A machine-learned model estimated all of the following values to approximate the stated functional; they are not calculations or measurements. Some random noise has been added.

Using surrogate HSE06, we find that the pairing energy (isolated neutral defects minus neutral pair, positive if bound) for Mg occupying one Ge site as a nearest neighbour of Co at an interstitial site in germanium is about 1.62 eV.
The value we adopt for the surrogate r2SCAN interface segregation energy of the P-on-Si substitution at the interface of HfB2 on Si(001) (remark: an idealized interface) is about -1.3 eV.
As for In(101) on rock salt-type VC(001) with 4.7 atoms of N per square nanometre between them (remark: not checked against measurements), the relaxed work of separation (cost per unit area of detaching the film, with the impurity on the more favourable face) with surrogate r2SCAN comes out at 0.6 J/m².
Note on the C interstitial at the interface between NiSi (MnP type) and SiGe(110) (remark: an idealized interface): segregation energy with surrogate r2SCAN is about -2.51 eV.
The surrogate HSE06 number for the neutral-pair binding energy (positive when the pair is more stable than its separate neutral parts) of the Zn monovacancy and Ge substituting for Zn side by side in zinc-blende ZnS is about 4.7 eV.
Going by surrogate r2SCAN, the relaxed work of adhesion for K(110) bonded to B-ended Ta2B(001) (CuAl2 structure) with C at a dose of 7.5e14 cm^-2 in between (remark: not checked against measurements) should be 1.0 J/m2.
For a system consisting of the Na interstitial directly beside one B atom in an interstitial position in MgO (Fm-3m), the surrogate HSE06 binding energy (drop in energy from two distant neutral defects to one neutral pair) is 2.1 eV.
